Estimates for ideal, clean interfaces

| crystal | functional | remark | work of separation [J/m²] |
|---|---|---|---|
| film of cubic Ag(110) on cubic Fe3O4(111) | estimated r²SCAN+rVV10 | - | 1.87 |
| P42/nmc HfO2(001) on I4/mcm TlInTe2(110) | estimated r²SCAN+rVV10 | - | 0.5 |
| film of monoclinic Nb2Se3(10-1) on HfO2(001) [Pbca] | estimated r²SCAN+rVV10 | this method failed a lab check: work of separation | 0.45 |
| film of tetragonal AgGaSe2(101) on orthorhombic Rh2S3(100) | estimated r²SCAN+rVV10 | - | 0.64 |
| film of cubic Pd(100) on tetragonal ZnGa2Te4(001) | estimated r²SCAN+rVV10 | this method failed a lab check: work of separation | 2.14 |
| P213 RhSi(111) on P-3m1 ZrTe2(0001) | estimated r²SCAN+rVV10 | - | 1.46 |
| Fm-3m Cu(100) on P63/mmc Ti3SiC2(0001) | estimated r²SCAN+rVV10 | - | 4.06 |
| film of cubic SrTiO3(100) on tetragonal Cu2ZnSnS4(001) | estimated r²SCAN+rVV10 | - | 1.17 |
| film of hexagonal YSi2(10-10) on tetragonal ZrAl3(001) | estimated r²SCAN+rVV10 | - | 3.05 |
| film of tetragonal Nb5Se4(100) on cubic NdSb(100) | estimated r²SCAN+rVV10 | - | 0.48 |
| Pbcn V2C(110) on P-4m2 AlInAs2(100) [zincblende (110)] | estimated r²SCAN+rVV10 | this method failed a lab check: work of separation | 3.3 |
| film of tetragonal La2BiO2(103) on orthorhombic V2MoO8(010) | estimated r²SCAN+rVV10 | this method failed a lab check: work of separation | 1.94 |